Estimated by a model fitted to DFT

antimony(0001) [R-3m] grown on nickel ditelluride (0001) [P-3m1] was studied in ML-predicted r²SCAN+rVV10, where its work of separation W_sep equals 0.39 J m-2. scandium digermanide (001) [Cmcm] grown on antimony trisulfide (100) [Pnma] was studied in ML-predicted r²SCAN+rVV10 (remark: this method failed a lab check: work of separation), where its work of separation W_sep equals 1 J m-2. Nb3Se4(10-10) [P6_3/m] grown on silver chloride (100) [Fm-3m] was studied in ML-predicted r²SCAN+rVV10 (remark: this method failed a lab check: work of separation), where its work of separation W_sep equals 1.03 J m-2. C2/m HgCdO2(11-1) on P42/mnm MnF2(110) was studied in ML-predicted r²SCAN+rVV10, where its work of separation W_sep equals 0.74 J m-2. Within ML-predicted r²SCAN+rVV10, Cmcm BaPd(010) on Pa-3 MgTe2(100) (remark: this method failed a lab check: work of separation) is found to have a work of separation W_sep of 1.6 J m-2. ThNi2(10-11) [P6/mmm] grown on indium monoselenide (0001) [P6_3/mmc] was studied in ML-predicted r²SCAN+rVV10 (remark: this method failed a lab check: work of separation), where its work of separation W_sep equals 1.13 J m-2. Within ML-predicted r²SCAN+rVV10, Nb2AlC(0001) [P6_3/mmc] grown on indium monoselenide (0001) [P6_3/mmc] (remark: this method failed a lab check: work of separation) is found to have a work of separation W_sep of 2.25 J m-2. Within ML-predicted r²SCAN+rVV10, iridium(100) [Fm-3m] grown on magnesium(0001) [P6_3/mmc] is found to have a work of separation W_sep of 4.5 J m-2. Within ML-predicted r²SCAN+rVV10, sodium(111) [Im-3m] grown on palladium(110) [Fm-3m] is found to have a work of separation W_sep of 2.15 J m-2. Fm-3m BaSe(100) on I4122 CdAs2(110) was studied in ML-predicted r²SCAN+rVV10, where its work of separation W_sep equals 0.77 J m-2. Cu2SnTe3(010) [Imm2] grown on cobalt(10-11) [P6_3/mmc] was studied in ML-predicted r²SCAN+rVV10, where its work of separation W_sep equals 1.76 J m-2. Within ML-predicted r²SCAN+rVV10, Fm-3m Au(110) on Pm-3m ThRh3(100) is found to have a work of separation W_sep of 2.94 J m-2. YZn(111) [Pm-3m] grown on gadolinium aluminate (110) [Pnma] was studied in ML-predicted r²SCAN+rVV10 (remark: this method failed a lab check: work of separation), where its work of separation W_sep equals 1.96 J m-2. TaRu(110) [P4/mmm] grown on trinickel phosphide (100) [I-4] was studied in ML-predicted r²SCAN+rVV10, where its work of separation W_sep equals 4.6 J m-2. Within ML-predicted r²SCAN+rVV10, Pbcn V2C(110) on Pnnm RuP2(010) (remark: this method failed a lab check: work of separation) is found to have a work of separation W_sep of 4.61 J m-2. Within ML-predicted r²SCAN+rVV10, hafnium oxide (100) [P4_2/nmc] grown on titanium cobalt antimonide (110) [F-43m] is found to have a work of separation W_sep of 1.78 J m-2. I4/mmm HfH2(101) on P4/nmm LaOF(101) was studied in ML-predicted r²SCAN+rVV10 (remark: this method failed a lab check: work of separation), where its work of separation W_sep equals 0.84 J m-2. Within ML-predicted r²SCAN+rVV10, CuBSe2(101) [I-42d] grown on Cs2PtC2(10-10) [P-3m1] is found to have a work of separation W_sep of 0.48 J m-2. ThNi2(10-10) [P6/mmm] grown on niobium nitride (10-10) [P-6m2] was studied in ML-predicted r²SCAN+rVV10, where its work of separation W_sep equals 3.24 J m-2. Within ML-predicted r²SCAN+rVV10, HfMo2(111) [Fd-3m] grown on TcP3(100) [Pnma] (remark: this method failed a lab check: work of separation) is found to have a work of separation W_sep of 4.42 J m-2. Within ML-predicted r²SCAN+rVV10, TmMg(100) [Pm-3m] grown on AgYTe2(100) [P-42_1m] (remark: this method failed a lab check: work of separation) is found to have a work of separation W_sep of 1.89 J m-2. vanadium(110) [Im-3m] grown on Lu2WO6(001) [P2/c] was studied in ML-predicted r²SCAN+rVV10 (remark: this method failed a lab check: work of separation), where its work of separation W_sep equals 3.4 J m-2. I41/amd Mo2N(001) on Pnma TiB(101) was studied in ML-predicted r²SCAN+rVV10, where its work of separation W_sep equals 4.29 J m-2. Within ML-predicted r²SCAN+rVV10, F-43m InSb(100) on Pm-3m KZnF3(100) is found to have a work of separation W_sep of 0.6 J m-2. ruthenium dioxide (100) [P4_2/mnm] grown on niobium diselenide (0001) [P6_3/mmc] was studied in ML-predicted r²SCAN+rVV10, where its work of separation W_sep equals 0.43 J m-2. triiron aluminide (100) [Fm-3m] grown on BaMg2Bi2(0001) [P-3m1] was studied in ML-predicted r²SCAN+rVV10 (remark: this method failed a lab check: work of separation), where its work of separation W_sep equals 1.5 J m-2. Nb5Te4(110) [I4/m] grown on ErNiSb(110) [F-43m] was studied in ML-predicted r²SCAN+rVV10 (remark: this method failed a lab check: work of separation), where its work of separation W_sep equals 1.16 J m-2. the yttrium orthoaluminate (100)–titanium nitride (001) interface was studied in ML-predicted r²SCAN+rVV10 (remark: this method failed a lab check: a work of adhesion's change between two substrates), where its work of separation W_sep equals 1.4 J m-2. Within ML-predicted r²SCAN+rVV10, P-31m SrSb2O6(10-12) on P42/nmc ZrO2(100) is found to have a work of separation W_sep of 2.08 J m-2. Within ML-predicted r²SCAN+rVV10, Fddd Sc2S3(001) on Fm-3m Ar(110) is found to have a work of separation W_sep of 0.18 J m-2. Within ML-predicted r²SCAN+rVV10, silver(111) [Fm-3m] grown on Sr4As2O(001) [I4/mmm] (remark: this method failed a lab check: work of separation) is found to have a work of separation W_sep of 1.01 J m-2. barium magnesium tungstate (110) [Fm-3m] grown on zinc oxide (11-20) [P6_3mc] was studied in ML-predicted r²SCAN+rVV10, where its work of separation W_sep equals 0.93 J m-2.